crystal  space group  system  functional  remark  result
CuCd₄O₅  I4/m  Rb_O, in the growth that favours it most  ML-r2SCAN with HSE06 band edges  further charges may be stable  formation energy with Fermi level in mid gap 4.08 eV
Ti₂Nb₃Mo₄(202̄1) surface  P3̄m1  -  ML-r2SCAN+rVV10  -  work function 3.84 eV
Cu₃₂Sn₃Hg₈Te  Pnnm  -  ML-r2SCAN  -  plasma energy in r2SCAN 4.90 eV
Zn₂OS  Cm  -  ML-r2SCAN  -  mean electron effective mass 0.203 electron masses
amorphous Ag43Nb29Ga28 oxide  -  -  ML-r2SCAN+rVV10  a learned potential made the glass  formation energy -1.91 eV/atom
MnRhZnGa  F4̄3m  -  ML-r2SCAN  -  formation energy -0.41 eV per atom
GeSe₂ (germanium(IV) selenide)  I4̄2d  F_Se  ML-HSE06  further charges may be stable  transition level above valence band (0/-1) 1.21 eV
lanthanum oxytelluride (101)/platinum disulfide (0001) heterojunction  -  -  ML-r2SCAN+rVV10 with HSE06 band edges  -  valence offset (film less substrate) 0.72 eV
K₂HSO₄·6H₂O  Cc  -  ML-r2SCAN  -  mean electron effective mass 0.66 electron masses
NaCoF3  Cmcm  -  ML-r2SCAN+U and HSE06  -  electronic permittivity 2.18
Ca₂GeO₄ (dicalcium germanate)  I4/mmm  Ni_Ge  ML-HSE06  further charges may be stable  transition level above valence band (0/-1) 1.33 eV
amorphous N57H43 at 2.759 g/cm³  -  -  ML-r2SCAN+rVV10  a learned potential made the glass  formation energy 0.02 eV/atom
CaRh₂TeO₆  R3  -  ML-r2SCAN  -  formation energy -1.40 eV per atom
RbZn₄Sb₃O₁₂  R3  -  ML-r2SCAN  -  static dielectric constant 9.8
ZrTi₂O  Cmmm  -  ML-r2SCAN  -  bulk modulus 159 GPa
ScPt on an a-Al₂O₃ substrate  -  -  ML-r2SCAN  a learned potential made the glass  unrelaxed work of separation 2.73 J/m²